Values estimated by a neural network for possibly hypothetical materials

## tetragonal NbP(103) on a trigonal GeO₂(101̄1) substrate
ML-r²SCAN+rVV10 with HSE06 band edges results
remark: this method failed a lab check
electron injection barrier: 1.0 eV

## Bi4Ge3O12 in I-43d, F on O's site, in the growth that favours it most
ML-r²SCAN with HSE06 band edges results
remark: further charges may be stable
defect formation energy E^f for a mid-gap Fermi level: 0.7 eV

## ordered In₀.₄Al₀.₆N in P6₃/mmc, Al and In on each other's sites, charge: 0
ML-r2SCAN results
close anti-site pair energy: -0.3 eV

## junction between InAs₁₋ₓPₓ (x = 0.9375) and GaAs₁₋ₓSbₓ (x = 0.3125) on GaAs(001)
ML-HSE06 + SOC results
remark: this method failed a lab check
conduction-band offset (GaAs₀.₆₈₇₅Sb₀.₃₁₂₅ minus InAs₀.₀₆₂₅P₀.₉₃₇₅): 0.2 eV

## amorphous S43Ga8Ge11Se38
an ML model of a learned potential results
volumetric mass density: 3.3 g/cc

## rhombohedral TeO₃(0001) deposited on tetragonal NbIr(100)
ML-r²SCAN+rVV10 results
remark: this method failed a lab check
separation work: 5.9 J m⁻²

## (Pm,Lu)O_x-inserted amorphous SiO₂/HfO₂ (inserted cations: 75% Pm, 25% Lu)
ML-r2SCAN results
remark: a learned potential made the glass; this method failed a lab check; the HfO2 is largely crystalline
ΔV_T: -0.48 V

## V₃IrN(121) slab in Imma
an ML model of the study of adsorption in HSE06 (starting from r²SCAN's structures) results
E_ads(H) from HSE06: -0.9 eV